Estimates from a network trained on simulations for possibly hypothetical materials (not first-principles results)

Formula  Symmetry  Theory  Electronic permittivity
In2ZnTeS3  P1  ML-HSE06  6.17